Calculated results with some random noise added

compound  space group  system  method  remark  result
HfZrO4  Pc  nearest-neighbour pair of La on the Zr sublattice and W on the Hf sublattice, an ordered alloy  approximate HSE06  La_Zr–W_Hf(-7) may not be converged; some electrons of La_Zr–W_Hf(-7) may be the host's own; the host may rearrange around La_Zr–W_Hf(-7); some electrons of W_Hf(-6) may be the host's own; W_Hf(-6) may not be converged; the host may rearrange around W_Hf(-6)  stabilization energy of the pair in La_Zr(-1) + W_Hf(-6) → La_Zr–W_Hf(-7) -0.47 eV
zinc-blende GaAs  -  N substituting for As next to a H_i interstitial  approximate HSE06  -  +1/0 level relative to the VBM 0.65 eV
corundum (Al2O3)  -  Ca on Al's site next to N on O's site  approximate HSE06  -  Fermi-level-dependent binding energy at mid-gap -0.73 eV
TaN  P-6m2  H interstitial, WC-type  approximate r2SCAN  -  hopping barrier for long-range diffusion (along [0 0 1]) 1.74 eV
Cu2O  Pn-3m  Zn on Cu's site next to Zn on Cu's site  approximate HSE06  -  +1/0 ionization level above the VBM 0.96 eV
cubic diamond (C)  -  vacancy left by a missing C atom next to substitutional As on the C site  approximate HSE06  -  energy released by the reaction As_C(+1) + v_C(-2) → As_C–v_C(-1) 10.72 eV
wurtzite GaN  -  1NN complex of Ca occupying one Ga site with Ca substituting for Ga  approximate HSE06  -  complex binding energy, Ca_Ga(-1) + Ca_Ga(-1) → Ca_Ga–Ca_Ga(-2) -0.3 eV
monoclinic HfO2  -  C atom occupying an O site next to a vacant O site  approximate HSE06  at or just beyond a band edge in HSE06  ε(-2/-3) referenced to the valence band edge 6.06 eV
ZnSe  F-43m  As migration by the interstitial mechanism, zinc-blende, charge +1  approximate r2SCAN  -  migration barrier (in all three dimensions) 0.69 eV
4H-SiC  -  +2 state of interstitial S atoms, unpaired electrons: 2  approximate r2SCAN  The search reached its limit of time before it had tried every likely hop, so a lower path is likelier than usual; In r2SCAN, with 0 unpaired electrons, a form that isn't compact lies up to 1.0 eV below the one that the barrier counts from; In r2SCAN, in the spin of this record, a form with the displaced host atom further from the guest, or the host further rearranged, lies up to 0.4 eV below the lowest compact form; If the spin changes on the way, to 0 unpaired electrons, the barrier in r2SCAN could be as low as 2.37 eV; If the spin changes on the way, to 0 unpaired electrons, the barrier in HSE06 could be as low as 2.30 eV  migration barrier (within the (0 0 1) plane) 2.89 eV
quartz-type GeO2  -  N occupying one O site paired with F substituting for O at nearest-neighbour distance  approximate HSE06  F_O–N_O(0) has rearranged away from the named sites  binding energy (positive if they attract) (between neutral defects) 4.03 eV
wurtzite AlN  P63mc  complex of beryllium in place of one aluminum atom and titanium at an aluminum site  approximate HSE06  -  -1/-2 ionization level above the VBM 5.9 eV
bulk 2H-WS2  -  Cl on S's site next to Cl on S's site  approximate HSE06  -  complex binding energy for total charge 0 0.48 eV
Ti  -  Al on Ti moving with a neighbouring V_Ti, hcp  approximate r2SCAN  -  long-range migration barrier (within the (0 0 1) plane) 0.94 eV
diamond cubic Si  Fd-3m  Ga_Si substitutional defect paired with the Si monovacancy at nearest-neighbour distance  approximate HSE06  -  thermodynamic +1/0 level above the valence band 0.64 eV
β-Si3N4  -  Al_Si substitution next to a boron atom occupying a silicon site  approximate HSE06  the host may rearrange around Al_Si–B_Si(+1)  binding energy when E_F lies at the valence band's top 0.9 eV